Estimates, from a fitted model

Columns: ML-estimated thermal conductivity [W/(m K)]; ML-estimated rigidity [gigapascals]; ML-estimated formation enthalpy [eV per atom]; ML-estimated volume per atom [Å³/atom]; ML-estimated Debye temperature [kelvin]
InP$_{0.14}$Sb$_{0.86}$ | 4.3 23.3 -0.17 32.8 211
CaCeO$_{3}$ [Pnma] | 4.3 60 -3.56 14.60 455
Si$_{2.82}$Ge$_{0.18}$N$_{3.71}$O$_{0.22}$ | 23 116 -1.29 11.27 888
Ni$_{6}$Mo$_{3}$Ir$_{4}$ | 36 125 -0.15 12.84 402
Tl$_{4}$Ag$_{10}$Se$_{7}$ | 0.26 12.0 -0.21 23.1 134
In$_{3}$Ga$_{6}$Cl$_{17}$ | 0.9 5.9 -1.26 28.9 147
Ca$_{4}$TlBi$_{3}$Se$_{10}$ | 0.57 21.9 -1.13 27.5 197
Al4Cu12S13 | 1.6 28.5 -0.68 17.08 314
Mg$_{1.5}$Tm$_{0.001}$Mo$_{0.499}$O$_{4}$ | 3.3 34.3 -2.20 13.14 450
NaGd(SO$_{4}$)$_{2}$ | 2.7 30.0 -2.32 12.42 395
Tm$_{3}$CoO$_{6}$ | 3.2 75 -3.31 12.46 410
SbRhTi | 14 58 -0.88 18.61 332
Cd$_{0.9}$Mg$_{0.1}$Te | 2.1 13.5 -0.56 33.3 159
BaPbAuO$_{3}$F [P4/nmm] | 1.1 23.4 -1.74 17.68 201
Gd$_{3}$NbO$_{7}$ | 1.0 74 -3.59 13.64 422
Pb3MoBr1.92Cl0.08O5 | 0.73 14.6 -1.51 19.95 170